Estimates, from a fitted model

Columns: ML-estimated energy gap [eV]; ML-estimated formation enthalpy [eV/atom]; ML-estimated volume per atom [Å^3]; ML-estimated bulk modulus [gigapascals]
ZnAgAs3S9: 2.03 -0.19 23 24.1
RbSr2Br5: 5.94 -2.36 36 17.9
GeTa2O6: 2.94 -2.68 12.3 142
Ti0.9Si0.1O2: 3.29 -3.25 11.1 188
Ge0.47Sn0.53S: 1.36 -0.46 23 39.3
Rb2Cd2PtBr8: 2.43 -1.19 32 15.3
Cu2.09Ge0.95Mn0.106Se4Zn0.954 (space group I-4): 1.41 -0.45 22 66
LiCuS: 2.48 -0.90 14.5 66
CoC2N4H0.56F7.44Cl2: 3.96 -0.99 15.1 12.3
Ir0.9Rh0.1S2: 0.84 -0.49 16.4 142
NbO6ScZn2 (space group P2_1/c): 3.73 -2.74 11.2 167
Mn3Nb2O8: 2.70 -2.54 11.6 150
LuTa0.9Nb0.1O4 (space group P2/c): 4.82 -3.51 11.9 160
Dy2W2O7 (space group Fd-3m): 0.34 -2.90 12.4 179
Pr0.01Y0.99Cl3 (space group C2/m): 6.37 -2.63 31 18.4
TaKS2O7: 4.44 -2.05 14.8 26.7